| Crystal | Space group | Functional | B<sub>0</sub> [GPa] |
|---|---|---|---|
| magnesium barium ruthenium oxide (MgBa<sub>3</sub>RuO<sub>6</sub>) | R-3c | ML-r2SCAN | 107 |
| platinum yttrium copper oxide (Pt<sub>2</sub>YCu<sub>3</sub>O<sub>7</sub>) | Pmmm | ML-r2SCAN | 169 |
| lanthanum gadolinium oxide (LaGdO<sub>3</sub>) | Pnma | ML-r2SCAN+rVV10 | 140 |
| Tl2Cr3O12 | C2/c | ML-r2SCAN | 32 |
| CsZr<sub>15</sub>ZnGa<sub>6</sub>Bi<sub>5</sub> | P-31m | ML-r2SCAN | 58 |
| Sr<sub>15</sub>Mg<sub>12</sub>Ag<sub>3</sub>Sn<sub>3</sub>Au | P4/m | ML-r2SCAN | 27 |
| Bi4Ti3O12 | Aea2 | ML-r2SCAN+rVV10 | 99 |
| Ca<sub>3</sub>(SeO<sub>4</sub>)(VO<sub>3</sub>)<sub>2</sub> | P2<sub>1</sub> | ML-r2SCAN | 59 |
| copper oxide (Cu<sub>2</sub>O<sub>3</sub>) | Ia-3 | ML-r2SCAN | 171 |
| C<sub>8</sub>H<sub>6</sub>O<sub>6</sub>Pb | P-1 | ML-r2SCAN+rVV10 | 28 |
| As2S3O12 | P21/c | ML-r2SCAN+rVV10 | 22 |
| KRbAuTl<sub>2</sub>In<sub>4</sub> | P4/nmm | ML-r2SCAN+rVV10 | 24 |
| Y<sub>2</sub>Ta<sub>4</sub>Nb<sub>6</sub>Al<sub>3</sub>N<sub>15</sub> | P6<sub>3</sub>/mmc | ML-r2SCAN | 291 |
| bismuth aluminum oxide (Bi<sub>3</sub>Al<sub>5</sub>O<sub>12</sub>) | Ia-3d | ML-r2SCAN+U | 176 |
| magnesium cadmium zinc telluride (MgCd<sub>2</sub>ZnTe<sub>4</sub>) | I-42m | ML-r2SCAN | 41 |
| tantalum molybdenum carbide (TaMo<sub>2</sub>C<sub>3</sub>) | P6<sub>3</sub>/mmc | ML-r2SCAN | 353 |
| cesium mercury lead selenide (Cs<sub>2</sub>HgPbSe<sub>4</sub>) | C2/c | ML-r2SCAN+rVV10 | 21 |
| thallium palladium tin sulfide (Tl<sub>5</sub>Pd<sub>4</sub>Sn<sub>10</sub>S<sub>20</sub>) | R-3 | ML-r2SCAN+rVV10 | 45 |
| SrIn2Pd3 | P4/mmm | ML-r2SCAN | 83 |
| magnesium lanthanum sulfide (MgLa<sub>6</sub>S<sub>8</sub>) | Fm-3m | ML-r2SCAN+rVV10 | 75 |
| NaIrGa<sub>2</sub> intermetallic | P-3m1 | ML-r2SCAN+rVV10 | 55 |
| Tl2HfSi2O7 | P21/m | ML-r2SCAN+U | 64 |
| yttrium cobalt iridium silicide (YCoIrSi<sub>2</sub>) | P4<sub>2</sub>/mcm | ML-r2SCAN | 171 |
| C<sub>5</sub>H<sub>10</sub> | P-1 | ML-r2SCAN+rVV10 | 11 |
| TiWCr<sub>4</sub> intermetallic | P4/nbm | ML-r2SCAN | 235 |
| C<sub>6</sub>H<sub>12</sub>Nb<sub>2</sub>O<sub>8</sub>S<sub>3</sub>Zn | P2<sub>1</sub> | ML-r2SCAN+rVV10 | 20 |
| Sr14Co7Ag7BN15 | Pmmm | ML-r2SCAN | 80 |
| KLaP<sub>2</sub>Se<sub>6</sub> | P2<sub>1</sub>/c | ML-r2SCAN+rVV10 | 24 |
| Al7Fe3O19 | Pnma | ML-r2SCAN+U | 180 |
| Ca<sub>4</sub>Ti<sub>3</sub>CO<sub>4</sub> | P1 | ML-PBEsol | 102 |
| thallium indium phosphide (TlInP<sub>2</sub>) | P-4m2 | ML-r2SCAN | 62 |
| In<sub>3</sub>GeTe<sub>3</sub> | C2/m | ML-r2SCAN+rVV10 | 27 |